formula  space group  system  theory  surface energy σ [J/m2]
(0001)-oriented Tc2N surface  P-31m, No. 162  -  ML-r2SCAN  1.93
Zr5NiSb9  P4/n  (001) surface  ML-r2SCAN+rVV10  1.00
(0 1 0)-oriented CoBO3 surface  Cc, No. 9  -  ML-r2SCAN+U  0.88
(11-20)-oriented Cu6GeNbS8 surface  P63mc, No. 186  -  ML-r2SCAN  0.43